ML-DFT (r2SCAN) predicts that Cr14WSc (P4/mmm) has a plasma frequency of 2.3 eV.
ML-DFT (r2SCAN) predicts that Ba2 Ge1 Sc4 Sn3 (P-4m2) has a plasma frequency of 1.4 eV.
ML-DFT (r2SCAN) gives the B1 Ga1 H3 Na1 O10 P2(1 1 0) surface (C2/c) a surface energy of 0.6 J/m2.
ML-r2SCAN+rVV10 gives Bi3 I6 Te2 Tl1 (Pc) a predicted energy gap of 1.5 eV.
ML-r2SCAN+rVV10 with HSE06 band edges gives cubic Li3Sb(110) on cubic PbS(100) a valence-band edge of Li3Sb above that of PbS of 0.8 eV.
an ML model of a dielectric-dependent hybrid + spin-orbit coupling gives K0.5Ag0.5NbO3/Ba0.5Sr0.5TiO3 on Sr0.5Ca0.5SnO3(001) (remark: this method failed a lab check) a valence-band edge of K0.5Ag0.5NbO3 above that of Ba0.5Sr0.5TiO3 of 0.1 eV.
ML-DFT (r2SCAN) predicts that the Ba1 Mg2 Ru3 Si2 Sn1(1 1 0) surface (P4mm) has an electron work function of 3.5 eV.
ML-r2SCAN+U predicts that Na2SnF6 (P42/mnm) has a predicted energy gap of 6.2 eV.
ML-r2SCAN+rVV10 with HSE06 band edges gives I4/mmm Bi2O2Te(101) on Fm-3m PbTe(100) a valence-band edge of Bi2O2Te above that of PbTe of 0.0 eV.
ML-hybrid DFT (HSE06) predicts that Li replacing Cd in ordered Cd0.75Zn0.25Te (P-43m) (remark: further charges may be stable) has a (0/−1) charge transition level above the VBM of 0.1 eV.
ML-r2SCAN+rVV10 predicts that amorphous S0.61Se0.2Sb0.14Ge0.05 (remark: a learned potential made the glass) has a tensile modulus of 14 GPa.
ML-r2SCAN+rVV10 predicts that Fe(100)/1L-PbI2 has an energy per unit area to separate the interface into unrelaxed slabs of 1.2 J/m2.
ML-r2SCAN+rVV10 predicts that the cubic BaZrO3(100)/tetragonal MgH2(110) interface (remark: this method failed a lab check) has a work of separation (WoS) of 1.1 J/m2.
ML-r2SCAN+U gives the Na1 O6 Se2 Y1(11-23) surface (R3) (from the bulk band edges) an IP of 6.4 eV.
an ML model of the study of adsorption in HSE06+D4 (starting from r2SCAN's structures) predicts that the Ga1 N2 Ti3(0001) surface (P6_3/mmc) has an E_ads of CO (HSE06+D4) of -3.2 eV.
ML-DFT (r2SCAN) gives the Cu3 Gd5 Pt2(0 1 0) surface (Cmcm) an electron work function of 2.9 eV.
ML-DFT (r2SCAN) predicts that amorphous Hf0.43Ta0.39La0.1Si0.08O2.15 (remark: a learned potential made the glass) has a low-frequency dielectric constant of 18.
ML-r2SCAN with HSE06 band edges gives Cl replacing O in Ge1 O6 Te2 (P2_1/c) (optimal growth conditions for forming the defect) (remark: further charges may be stable) a formation energy (EF = Eg/2) of 1.8 eV.
ML-DFT (r2SCAN) predicts that amorphous Si0.72La0.25Ti0.03O1.88 (remark: a learned potential made the glass) has an E_form of -3.1 eV atom⁻¹.
ML-DFT (r2SCAN) gives Sc5IrSn4 (P4/mmm) an incompressibility of 83 GPa.
ML-r2SCAN+D3 gives amorphous Se0.44Ge0.37Sb0.19 (remark: a learned potential made the glass) an E_form of -0.1 eV atom⁻¹.
ML-DFT (r2SCAN) predicts that S-doped hcp-Co at 900 K has a free energy of grain boundary segregation of -0.9 eV.
ML-DFT (r2SCAN) predicts that BaY5Sb2Te4 (P4/mmm) has a predicted energy gap of 0.0 eV.
ML-hybrid DFT (HSE06) gives amorphous Te14Sb9Se77 (remark: a learned potential made the glass) a predicted electronic band gap ignoring tail states of 1.6 eV.